Estimated by a model fitted to DFT

wurtzite ZnO, B_Zn-Sn_Zn pair by surrogate HSE06 (remark: shallow levels aren't counted) -> +3/+1 thermodynamic level (from VBM) 1.9 eV